However they are worded, all statements below give machine-learned estimates of the named method's results, not calculations or measurements. Some random noise has been added.

Note that the ML-predicted r²SCAN+rVV10 relaxed interfacial work of separation for the Co (0001)/TiC (110) junction incorporating N impurities at 6.6e14 cm⁻² (remark: this method has passed no lab check, and failed one on pairs that react) is 3.19 J/m^2.
Density functional theory with ML-predicted r²SCAN puts the relaxed work of separation (impurity left on the energetically preferred surface) for the interface between Cu (001) and N-terminated tungsten carbide-structured TaN (10-12) containing C at an areal density of 13.9 nm^-2 (remark: not checked against measurements) at about 1.4 J/m^2.
For a film of Au (001) on MoO2 (010) with 1.2e15 S atoms per square centimetre at the interface (remark: this method has passed no lab check, and failed one on pairs that react), ML-predicted r²SCAN+rVV10 gives the relaxed separation energy per unit area as about 0.7 J/m^2.
For Au (001) on V-terminated VB2 (0001) with C at an areal density of 6.5 nm^-2 between them (remark: this method has passed no lab check, and failed one on pairs that react), ML-predicted r²SCAN+rVV10 gives the relaxed film-substrate work of separation as about 2.5 J/m^2.
When Co (0001) deposited over Cl at 10.8 atoms per nm² on TaN-terminated Ta2N (-12-11) (remark: not checked against measurements) is treated with ML-predicted r²SCAN, the separation energy per unit area (after relaxation, impurity kept on the side that minimizes the energy) is about 0.50 J/m^2.
For RuAl (110) in contact with YAlO3 (100) across an interface containing S at 3/4 monolayer coverage (remark: not checked against measurements), we find the ML-predicted r²SCAN work of separation (relaxed, with the impurity staying on whichever surface gives the lower energy) to be 0.2 J/m^2.
